These calculated values have been blurred a little, so none is exact.

With approximate HSE06 hybrid DFT, the migration barrier in all three dimensions for interstitial iron diffusion in magnesium monoxide (MgO) (q = 0, unpaired electrons: 2) is 0.21 eV.
According to approximate HSE06 hybrid DFT, the migration barrier in all three dimensions for Sb migration by the interstitial mechanism in AlAs (F-43m, zinc-blende, charge +1) equals about 0.95 eV.
System: interstitial argon diffusion in ordered In0.5Ga0.5As (#115, ordered zinc-blende, q = 0) (remark: In r2SCAN, at the highest saddle, a mostly filled level lies 0.19 eV above the host's conduction edge, so with that method's gap the defect may not hold this charge there); functional: approximate r2SCAN meta-GGA; 2D migration barrier in the (0 0 1) plane: 0.73 eV.
Applied to interstitial magnesium diffusion in gallium(III) antimonide (GaSb) (q = +2), approximate HSE06 hybrid DFT gives the migration barrier in all three dimensions as about 0.6 eV.
In the approximate HSE06 hybrid DFT description of F migration by the vacancy mechanism in LaAlO3 (R-3c, rhombohedral, on O's site, paired with a vacancy of O, charge +1) (remark: At the highest saddle the closed shell isn't the lowest electronic state), the migration barrier in all three dimensions is 3.04 eV.
The table lists the approximate r2SCAN meta-GGA migration energy along [0 0 1] for diffusion of the Mg_Hf-V_Hf complex in hafnium(IV) oxide (HfO2) (#14, monoclinic, q = -6) (remark: The guest and the vacancy have formal charges of one sign, so they may repel, and be kept together only by the definition) as 2.18 eV.
Method: approximate r2SCAN meta-GGA; property: 2D migration barrier in the (0 0 1) plane; structure: diffusion of the Si_Al-V_Al complex in aluminum(III) oxide (Al2O3) (#167, corundum, q = -2); value: 2.3 eV.
The table lists the approximate HSE06 hybrid DFT migration energy along [0 0 1] for Cl migration by the interstitial mechanism in SnO2 (P42/mnm, rutile, charge -1) as 0.2 eV.
The approximate r2SCAN meta-GGA value of the migration energy along [0 0 1] for interstitial cobalt diffusion in hafnium(IV) oxide (HfO2) (#29, polar orthorhombic, q = 0, unpaired electrons: 1) is 1.7 eV.
In the approximate HSE06 hybrid DFT description of interstitial silicon diffusion in boron monoarsenide (BAs) (#216, zinc-blende, q = +2) (remark: In r2SCAN a form with the displaced host atom further from the guest, or the host further rearranged, lies up to 0.8 eV below the lowest compact form), the migration barrier in all three dimensions is 1.39 eV.
In this work, the migration barrier in all three dimensions for interstitial zinc diffusion in yttrium aluminium garnet (Y3Al5O12) (#230, garnet, q = +2) at the approximate r2SCAN meta-GGA level is 1.15 eV.
The migration barrier in all three dimensions for Fe migration by the interstitial mechanism in BN (F-43m, zinc-blende, charge 0, unpaired electrons: 2), according to approximate HSE06 hybrid DFT, is 1.1 eV.
